Learned estimates of DFT results.

(1 0 0) tetragonal Fe$_3$Co$_5$Si$_6$Mo$_6$Pt surface (P4/mbm); ML-r2SCAN; surface energy σ 2.47 J/m^2
(1 0 $\bar{1}$) monoclinic NiIr$_2$Zn surface (C2/m); ML-r2SCAN; surface energy σ 2.11 J/m^2
Te2Nb6Fe11 (P-6m2), (10-11) surface; ML-r2SCAN; surface energy σ 1.97 J/m^2
(1 0 1) orthorhombic MgBeZn$_3$ surface (Cmcm); ML-r2SCAN; surface energy σ 1.04 J/m^2
(1 0 5) orthorhombic HfSn$_3$O$_8$ surface (Immm); ML-r2SCAN; surface energy σ 1.45 J/m^2
(1 1 0) orthorhombic ZrRuP$_2$ surface (Cmcm); ML-r²SCAN+rVV10; surface energy σ 1.51 J/m^2
(2 0 $\bar{1}$) monoclinic MgZnAu surface (C2/m); ML-r2SCAN; surface energy σ 0.89 J/m^2
(2 0 1) monoclinic Sr$_8$Ni$_3$PtAu$_4$ surface (Cm); ML-r2SCAN; surface energy σ 0.51 J/m^2
(0 1 0) orthorhombic RhPt$_2$ surface (Immm); ML-r²SCAN+rVV10; surface energy σ 2.52 J/m^2
(1 0 0) monoclinic YCrGe$_2$ surface (P2$_1$/m); ML-r2SCAN; surface energy σ 1.12 J/m^2
(11$\bar{2}$0) hexagonal BaTm$_2$O$_4$ surface (P$\bar{6}$); ML-r2SCAN; surface energy σ 1.04 J/m^2
(10$\bar{1}$4) rhombohedral Ca$_3$Hf$_7$Ta$_3$N$_8$O$_6$ surface (R$\bar{3}$m); ML-r²SCAN+rVV10; surface energy σ 2.02 J/m^2
HgBi2Te4 (R-3m), (10-17) surface; ML-r²SCAN+rVV10; surface energy σ 0.36 J/m^2
(0 0 1) tetragonal KMgN surface (P4$_2$/mmc); ML-r2SCAN; surface energy σ 0.30 J/m^2
(0 1 1) orthorhombic SrGa$_2$Ge$_4$ surface (Cmc2$_1$); ML-r2SCAN; surface energy σ 0.78 J/m^2
(0001) hexagonal SrPtLu surface (P6$_3$/mmc); ML-r2SCAN; surface energy σ 0.51 J/m^2
K2ZnSnSe4 (I-42m), (100) surface; ML-r²SCAN+rVV10; surface energy σ 0.35 J/m^2
(2 1 0) cubic Tb$_5$Mg$_{24}$ surface (I$\bar{4}$3m); ML-r2SCAN; surface energy σ 0.93 J/m^2
(0 0 1) tetragonal BiTh$_2$TaO$_8$ surface (I$\bar{4}$2m); ML-r2SCAN; surface energy σ 0.95 J/m^2
Sr4AlTaO8 (Cmmm), (201) surface; ML-r2SCAN; surface energy σ 1.11 J/m^2
Na2HgSnTe4 (I-4), (123) surface plane; ML-r²SCAN+rVV10; surface energy σ 0.31 J/m^2
Ca2IrCuN (P4/mmm), (103) surface; ML-r2SCAN; surface energy σ 1.08 J/m^2
(2 3 1) tetragonal Ca$_8$Ta$_2$Ti$_9$MnFe$_{16}$ surface (I4/m); ML-r2SCAN; surface energy σ 1.19 J/m^2
(0001) rhombohedral C$_{21}$H$_{30}$AuF$_6$Sb surface (R3); ML-r²SCAN+rVV10; surface energy σ 0.07 J/m^2